Machine-learning estimates, not calculations

We ran surrogate r2SCAN+rVV10 on orthorhombic NiB(010) on cubic Ir(100) and found that its separation work is 4.4 J m⁻².
We ran surrogate r2SCAN+rVV10 on hexagonal Be(10-11) on hexagonal Ti(0001) and found that its separation work is 4.1 J m⁻².
When hexagonal Zr(0001) on tetragonal TaTe4(110) is calculated with surrogate r2SCAN+rVV10, the separation work is 2.4 J m⁻².
When cubic Al(100) on orthorhombic PtGe(011) is calculated with surrogate r2SCAN+rVV10, the separation work is 2.2 J m⁻².
When P63/mmc Co(0001) on P42/mnm RuO2(100) is calculated with surrogate r2SCAN+rVV10, the separation work is 3 J m⁻².
When tetragonal MgGeP2(110) on monoclinic Cu2GeSe3(010) is calculated with surrogate r2SCAN+rVV10, the separation work is 1.6 J m⁻².
When cubic SrHg(100) on orthorhombic CaZrO3(010) is calculated with surrogate r2SCAN+rVV10 (remark: this method failed a lab check: work of separation), the separation work is 1.6 J m⁻².
We ran surrogate r2SCAN+rVV10 on monoclinic Nb2O5(100) on trigonal SrZn2As2(0001) and found that its separation work is 0.7 J m⁻².
When orthorhombic NiSb2(010) on cubic C(111) is calculated with surrogate r2SCAN+rVV10 (remark: this method failed a lab check: work of separation), the separation work is 2.5 J m⁻².
We ran surrogate r2SCAN+rVV10 on Fd-3m ZrW2(110) on R-3c GaF3(01-12) (remark: this method failed a lab check: work of separation) and found that its separation work is 2 J m⁻².
We ran surrogate r2SCAN+rVV10 on P6/mmm ThIr5(10-10) on R-3m CuRhO2(11-20) (remark: this method failed a lab check: work of separation) and found that its separation work is 3.5 J m⁻².
We ran surrogate r2SCAN+rVV10 on I41/a BaWO4(112) on I4/mmm BaO2(001) and found that its separation work is 0.5 J m⁻².
We ran surrogate r2SCAN+rVV10 on cubic PrH2(111) on cubic CaS(100) (remark: this method failed a lab check: work of separation) and found that its separation work is 0.5 J m⁻².
When P6/mmm ScB2(10-11) on I4/mcm Hf2Si(001) is calculated with surrogate r2SCAN+rVV10, the separation work is 4.2 J m⁻².
When rhombohedral Bi(01-12) on hexagonal Na3P(10-10) is calculated with surrogate r2SCAN+rVV10 (remark: this method failed a lab check: work of separation), the separation work is 0.5 J m⁻².
We ran surrogate r2SCAN+rVV10 on Pm-3m AuZn(111) on Pnnm RuP2(010) (remark: this method failed a lab check: work of separation) and found that its separation work is 1.8 J m⁻².